- (20-3)-oriented Ru11BrClO47 surface in P1: ML-r²SCAN predicted forbidden gap width at the crystal surface 0.90 eV
- YVO4 in Cmcm, (001) surface: ML-r²SCAN predicted forbidden gap width at the crystal surface 3.50 eV
- (11-23)-oriented LaNbO3 surface in P6_3/mmc: ML-r²SCAN+U predicted forbidden gap width at the crystal surface 0.31 eV
- Y2WO6 in P42/mnm, (101) surface: ML-r²SCAN predicted forbidden gap width at the crystal surface 2.99 eV